| formula | space group | theory | remark | result |
|---|---|---|---|---|
| Y4In4CuSe5S | P2/m, No. 10 | ML-HSE | - | estimated band gap E_g 0.00 eV |
| amorphous ZnO–SrO (66 mol% ZnO, 34 mol% SrO) | - | ML-r²SCAN with HSE06's shift | a learned potential made the glass; this method failed a lab check | estimated E_Tauc 2.72 eV |